## 1L-SnS₂ contacted by Sb(01-12)
ML-r2SCAN+rVV10 results
ideal work of separation (unrelaxed): 0.3 J m-2